These calculated values have been blurred a little, so none is exact.

Next is the indium dopant replacing silicon at site 1 of atomic plane 2 (coordinated by 4 Si) at the interface between silicon and amorphous Ti$_{0.50}$Si$_{0.50}$, sample 4, where approximate r²SCAN (VASP, relaxed, spin orbit: False) puts the shift of the electron barrier at about 0.2 eV.
For the ThO$_2$(111) (fluorite structure)–Sn(100) interface (remark: this method failed a lab check: a work of adhesion's change between two substrates), approximate r²SCAN+rVV10 gives the work of separation as 1.19 J/m².
The approximate HSE06 hybrid DFT value of the binding energy (positive if they attract) (Zn_Ga(-1) + v_Ga(0) → Zn_Ga–v_Ga(-1)) for the complex formed by a gallium vacancy and a zinc dopant on a gallium site (VGa–ZnGa) in GaN (remark: Zn_Ga–v_Ga can rearrange into a lower defect) is 0.2 eV.
At the approximate r2SCAN meta-GGA level, the vacancy formation energy for vacancy-mediated indium diffusion on the tungsten sublattice in W is 3.90 eV.
We report the approximate HSE06 + SOC electron barrier from the first layer into the second for an Al$_{0.8125}$Ga$_{0.1875}$As/In$_{0.8125}$Ga$_{0.1875}$P heterostructure (substrate: In$_{0.8125}$Ga$_{0.1875}$P(110)) as -0.5 eV.
For carbon incorporated in the film on the silicon site surrounded by 3 nickel and 2 silicon atoms (site 2) in sample 3 of silicon contacted with amorphous Ni$_{0.50}$Si$_{0.50}$, the approximate r²SCAN (VASP, relaxed, force limit: 0.015) segregation energy from the bulk is 0.3 eV.
